orthorhombic YMgFe2Ni2 in Imm2, No. 44 was studied in ML-r2SCAN, quasi-harmonic to first order, where its mean linear thermal expansion at 300 K by r2SCAN equals 12 10⁻⁶/K.
Within ML-r2SCAN+rVV10, P and Sb on each other's sites in Ga4SbP3 in P-43m (charge: 0) is found to have an energy to exchange two nearby atoms of -0.3 eV.
Within ML-r2SCAN+rVV10, triclinic Ca(ClO4)2·4H2O in P-1, No. 2 is found to have an electron effective mass of 0.6 electron masses.
Within ML-DFT-r2SCAN, the (103) surface of BeCo2As2 in I4/mmm is found to have a work function of 4.7 eV.
trigonal Zr3InCN in P-3m1, No. 164 was studied in ML-DFT-r2SCAN, where its predicted band gap equals 0.0 eV.
Pa8Co7NiN16 in R-3c was studied in ML-r2SCAN, quasi-harmonic to first order, where its mean linear thermal expansion at 300 K by r2SCAN equals 7 10⁻⁶/K.
Within ML-DFT-HSE06, NaInHfF6 in P1 is found to have a predicted band gap of 4.6 eV.
Within ML-DFT-r2SCAN, amorphous Si66Al20Ta14 oxynitride with 12% N (remark: a learned potential made the glass) is found to have a predicted gap with tail states of 3.1 eV.